Calculated results with some random noise added

| crystal | space group | system | functional | remark | binding energy ((F(O)-N(i))^{2-} from F(O)^{+} + N(i)^{3-}, positive means attraction) [eV] |
|---|---|---|---|---|---|
| monoclinic HfO2 | P21/c | F on O's site next to interstitial N | approximate HSE | F_O–N_i(-2) can rearrange into a lower defect; F_O–N_i can rearrange into a lower defect; N_i(-3) can rearrange into a lower defect; the host may rearrange around N_i(-3); N_i can rearrange into a lower defect | 1.22 |